Estimates, from a fitted model

compound | ML-estimated modulus of elasticity [GPa]
Ti₀.₇V₀.₃C is 476
Cu₀.₈₉Au₀.₁₁ is 134
Fe0.58Ir0.42 is 248
Cr2FeC is 311
Ca0.2Sc0.36F2.8 is 26.8
TeCo (Pm-3m) is 110
AlHf₂Cr₂Si₃ is 250
NbTaZrTiVC₅ is 463
ZrRb₆Ge₁₂O₂₉ is 107
Y₀.₇₅Eu₀.₂₅ is 40.1
NiGdAsO is 107
Ta₀.₉₃V₀.₀₇C is 513
TmB₂Br₂ is 57
MoHfV (Im-3m) is 136
Sr0.5Ca0.5Ga2Ge2 is 82
V₀.₁₄Fe₀.₈₆ is 213